# Properties predicted by machine learning for possibly hypothetical materials

* CsNb(PO4)2 (R-3, rhombohedral), interchange of one Cs atom and one Nb atom, charge: 0: ML-DFT (r2SCAN) energy to exchange two nearby atoms 5.88 eV
* SnTaS2 (P6_3/mmc, hexagonal), interchange of one Ta atom and one Sn atom, charge: 0: ML-DFT (r2SCAN) energy to exchange two nearby atoms 6.12 eV